# Estimates from a network trained on simulations for known or invented materials (not first-principles results)

* Cu2NaP2 (I4/mmm): ML-r²SCAN incompressibility 87 GPa
* VCoTe3 (P21/m), Co–V exchange defect, charge: 0: ML-r2SCAN+rVV10 site-exchange energy for two neighboring atoms 0.69 eV
* ZrZnF6 (P-43m): ML-r2SCAN and HSE06 ε∞ 2.09
* Zn8Si8Sb3As12P (C2): ML-r2SCAN+rVV10 hole mass 0.37 mₑ